Estimates for ideal, clean interfaces

NiMnSb(111) on ZnSe(111)A
functional: ML-r2SCAN+rVV10
remark: this method failed a lab check: work of separation
ideal work of separation (W$_{sep}$): 1.82 J/m²